Q: What does ML-r2SCAN meta-GGA give for Cs₆Pr₂Mo₃W₃O₂₄ [Pnma]?
A: The hole effective mass mp* is 20 m_e.